Output of a DFT surrogate for known or invented materials.

Calculations on CsDyTe₂ [R-3m] with ML-r²SCAN yield a r2SCAN-calculated ε_inf of 5.85.
Calculations on La₃MgAg₄ [P-3m1] with ML-r²SCAN (remark: without LO-TO splitting) yield a highest-frequency Γ mode without LO–TO splitting of 176 1/cm.
With ML-r2SCAN+rVV10, we obtain for the vanadium ditelluride/ML platinum diselenide junction an unrelaxed W_sep of 0.29 J/m2.
Calculations on an In₀.₃₇₅Ga₀.₆₂₅As₀.₈₇₅Sb₀.₁₂₅/GaAs₁₋ₓPₓ (x = 0.75) heterostructure, (110) orientation, at the in-plane lattice constant of GaAs with ML-HSE06 + SOC (remark: this method failed a lab check) yield a VBO (In₀.₃₇₅Ga₀.₆₂₅As₀.₈₇₅Sb₀.₁₂₅ relative to GaAs₀.₂₅P₀.₇₅) of 0.65 eV.